Estimated by a model fitted to DFT

## polar orthorhombic HfO2, nearest-neighbour pair of a single Fe atom replacing Hf and an empty Hf lattice site
ML-estimated HSE06 results
remark: shallow levels aren't counted
-3/-5 thermodynamic level below the CBM: 3.85 eV

## baddeleyite (ZrO2), complex of substitutional indium on the zirconium sublattice and niobium substituting for zirconium
surrogate HSE06 results
remark: shallow levels aren't counted
+1/0 transition level relative to the CBM (downward): 4.8 eV

## crystalline InGaZnO4, with Ga and Zn ordered in rows, first-neighbour pair formed by Zr substituting for Zn and interstitial H
estimated HSE06 results
remark: shallow levels aren't counted
CBM-referenced depth of ε(+3/+1): 0.07 eV

## Hf0.5Zr0.5O2 in hafnia's polar orthorhombic form, with Hf and Zr in alternate (001) planes, Sc on Zr's site next to Y on Zr's site
estimated HSE06 results
remark: shallow levels aren't counted
ε(0/-2) measured down from the conduction band edge: 4.4 eV

## c-Si, Cu_i-Li_i complex
surrogate HSE06 results
remark: shallow levels aren't counted
ε(+1/0) measured down from the conduction band edge: 0.21 eV

## hexagonal La2O3, Sr on La's site next to Zn on La's site
ML-predicted HSE06 results
remark: shallow levels aren't counted
-2/-4 transition level relative to the CBM (downward): 0.36 eV

## rutile TiO2, complex of an arsenic atom occupying a titanium site and a sodium interstitial
ML-estimated HSE06 results
remark: shallow levels aren't counted
ε(+2/0) measured down from the conduction band edge: 0.67 eV

## wurtzite GaN, first-neighbour pair formed by substitutional As on the N site and one Fe atom in an interstitial position
ML-predicted HSE06 results
remark: shallow levels aren't counted
ε(+1/0) measured down from the conduction band edge: 0.53 eV